Estimated by a model fitted to DFT

- Ca(001) deposited on B-terminated CuAl2-structured Ta2B(001): ML-predicted r²SCAN+rVV10 (remark: this method has passed no lab check, and failed one on pairs that react) ideal work of separation (W_sep) 2.3 J/m2